Learned estimates of DFT results for known or invented materials.

ML-r2SCAN run on barite-type rubidium perchlorate finished: mh* along c = 18.4 mₑ
ML-r²SCAN+rVV10 run on BiCdSe₂Cl in Pnma finished: mh* along c = 2.52 mₑ
ML-r2SCAN run on Fr₇CsKAg₇H₁₆F₃₂ in P312 finished: mh* along c = 20.1 mₑ
ML-r2SCAN run on Sr₃Br₅At in Cmcm finished: mh* along c = 1.62 mₑ
ML-r²SCAN+rVV10 run on K4SbP2HS6O2 in I-42d finished: mh* along c = 5.1 mₑ
ML-r²SCAN+U run on Fr2MoF6 in P42/mcm finished: mh* along c = 18.0 mₑ
ML-r2SCAN run on BaAu₃GaS₄ in P1 finished: mh* along c = 0.52 mₑ
ML-r2SCAN run on Cs₃AcF₆ in P1̄ finished: mh* along c = 9.6 mₑ